Surrogate-model predictions

Calculations on Se on N moving with a neighbouring V_N in charge state +2 in BN (hexagonal) with ML-predicted r2SCAN yield a migration barrier of 5.71 eV.
With surrogate HSE06, we obtain for interstitial Cu next to a single Ti atom replacing Mo in bulk 2H-MoS2 a binding energy (positive if they attract) (Ti_Mo(-1) + Cu_i(+1) → Ti_Mo–Cu_i(0)) of 0.7 eV.
Calculations on the Y_La substitutional defect and one P atom in place of a host Al atom side by side in rhombohedral LaAlO3 in R-3c with ML-HSE06 (remark: shallow levels aren't counted) yield a 0/-1 charge-state transition energy above the VBM of 5.29 eV.
Calculations on an iodine atom occupying a phosphorus site paired with a magnesium atom occupying an indium site in cubic InP in F-43m with ML-estimated HSE06 yield a charge-neutral pair binding energy of 2.04 eV.
Calculations on the P_N-Se_N complex in wurtzite GaN with ML-HSE06 yield a complex binding energy with E_F at the conduction band's bottom of -0.02 eV.
With ML-estimated HSE06, we obtain for Y on Hf's site next to interstitial Mn in hafnon, HfSiO4 a binding energy (positive if they attract) (Fermi level at the valence band's top) of 1.58 eV.
With surrogate r2SCAN, we obtain for Pt atom at an interstitial site, q = +2 in zinc-blende BAs an energy barrier for diffusion (excluding formation) of 1.65 eV.
With ML-predicted HSE06, we obtain for S on O's site next to Y on Ge's site in rutile GeO2 a fixed-charge binding energy for S_O(0) + Y_Ge(-1) → S_O–Y_Ge(-1) of -0.02 eV.